| formula | symmetry | theory | interband ε2 at 1 eV |
|---|---|---|---|
| MgAuAl2Sn | I4mm | ML-r²SCAN | 22 |
| Ca5In2Al | I4/mcm | ML-r²SCAN | 30 |
| Fe8ZnAl7 | Pm-3m | ML-r²SCAN | 35 |
| Mn2InTiTe5 | P1 | ML-r²SCAN+rVV10 | 8 |
| Pt6CuZn5 | Immm | ML-r²SCAN | 16 |
| YSr3Pd | Pm-3m | ML-r²SCAN | 28 |
| CaRh12Si6 | R-3m | ML-r²SCAN | 33 |
| Zr4NbSb | C2/m | ML-r²SCAN | 43 |
| Y3PdSn3Ge2 | P-62m | ML-r²SCAN | 35 |
| Sr2RhLuO6 | Fm-3m | ML-r²SCAN | 0.45 |
| Ca2Mg3Ga4 | Cmce | ML-r²SCAN | 49 |
| Ca5PdGa2 | I4/mcm | ML-r²SCAN | 29 |
| YSc2Ti2AlO4 | Cm | ML-r²SCAN | 19 |
| HfMg3Ti6Co4Te2 | R3m | ML-r²SCAN | 26 |
| CeAs | R-3m | ML-r²SCAN+rVV10 | 7 |
| Hf6BP2 | P-62m | ML-r²SCAN | 24 |